Neural-network predictions for known or invented materials:

According to ML-r2SCAN, WFeGe (space group F-43m, no. 216) (remark: without LO-TO splitting) has a maximum zone-center phonon frequency (no LO-TO splitting) of 308 cm^-1.